These calculated values have been blurred a little, so none is exact.

If approximate r2SCAN is used for copper diffusing interstitially in ordered ferroelectric Hf₀.₅Zr₀.₅O₂ (2+ charge state, unpaired electrons: 1), the resulting upper-bound estimate of the (0 1 0) in-plane migration energy barrier is about 2.22 eV.
For the Sn-doped a-Ti₀.₆₂(Si,Ge)0.38/Si₀.₅Ge₀.₅ interface (sample 3, dopant on Si site 1 in layer 1, coordination 3 Ti + 2 Ge + 1 Si), the electron Schottky barrier shift ΔφBn expected from approximate HSE06 with spin–orbit coupling is about -0.13 eV.
For substitutional Ga on Ge or Si sites at the Si/Si₀.₇₅Ge₀.₂₅(001) heterointerface (at a coverage of 1.66 × 10¹⁴ atoms cm⁻²) (remark: the alloy is an ordered stand-in), we find the approximate HSE06 solute energy relative to the main interface site (substituted for Si, second atomic layer on the Si₀.₇₅Ge₀.₂₅ side) to be about 0.03 eV.
Going by approximate r2SCAN+rVV10, the ideal work of separation (unrelaxed) for monolayer HfSe2 on TiS2 should be 0.51 J/m².
Within approximate HSE06, the Em along [1 0 0] for C migration by the interstitial mechanism in HfZrO4 (Pc, ordered ferroelectric, charge +4) comes to 0.99 eV.
Property: 2D migration barrier in the (1 0 0) plane; system: gold diffusing interstitially in monoclinic hafnia (1- charge state) (remark: The r2SCAN search in 96 sites also met a path whose top is at only about 1.6 eV); approximate HSE06 value: 2.56 eV.
With exchange and correlation described by approximate r2SCAN, the bulk-to-interface segregation energy ΔE_seg (Si₀.₇₅Ge₀.₂₅ bulk reference) for Mg replacing Ge or Si at the interface between Si₀.₇₅Ge₀.₂₅ and the Si(001) substrate (at a coverage of 1.69 × 10¹⁴ atoms cm⁻²) (remark: the alloy is an ordered stand-in) is 0.12 eV.
For a system consisting of interstitial H at the In₀.₅Al₀.₅As/In₀.₅Ga₀.₅As(001) interface (at a coverage of 1.44 × 10¹⁴ atoms cm⁻²), the approximate HSE06 bulk-to-interface segregation energy ΔE_seg (In₀.₅Ga₀.₅As bulk reference) is 0.06 eV.
The entry for the yttrium–aluminum complex (Y_{Zr}–Al_{Zr}) in ordered Hf₀.₅Zr₀.₅O₂ (Pc, long-range-ordered alloy) records the approximate HSE06 metastable acceptor level (0/-1) below Ec as 4.0 eV.
